# A fitted model's guesses for real and hypothetical materials (not simulated directly)

| Formula | Space group | Functional | Reflectivity at 650 nm [%] |
|---|---|---|---|
| Sc-Nb-Ga compound ScNb2Ga4 | I4/mmm | ML-r2SCAN | 48.2 |
| V5Nb5Sb6 | Amm2 | ML-r2SCAN | 55.8 |